Surrogate-model predictions

Compound & Theory & Remark & Work of separation W_sep [J/m^2] \\
\hline
NiSi(001) [Pnma]/Sn(101) [I4_1/amd] & ML-r2SCAN+rVV10 & - & 1.74 \\
Zr(0001) deposited on Mo2N(101) & ML-r2SCAN+rVV10 & this method has passed no lab check, and failed one on pairs that react & 4.76 \\